Estimates, from a fitted model

Columns: ML-estimated highest phonon frequency [cm^-1]; ML-estimated tensile modulus [gigapascals]
lutetium selenide LuSe2: 206 94
yttrium zirconium gallium oxide Y3ZrGa5O14: 778 185
CsZn0.72Zr1.28O4: 767 116
Ge2Sr3O7: 819 109
BiSCl0.81Br0.19: 311 37.6
iridium silicide IrSi6: 472 166
gadolinium magnesium lead oxide Gd2MgPbO6 (space group P21/c, #14): 630 177
TmGe5Rh: 274 110